Estimated by a model fitted to DFT

* Mo(110)/In2O3(01−12) (corundum structure) interface: ML-r2SCAN+rVV10 (remark: this method failed a lab check: a work of adhesion's change between two substrates) work of interfacial separation per unit area 3.04 J/m²